Machine-learning estimates, not calculations

Task: estimate the ML-predicted r2SCAN+rVV10 result for BaPd (010) grown on HfSiS (001).
Answer: ideal work of separation (W_sep) 0.8 J m⁻²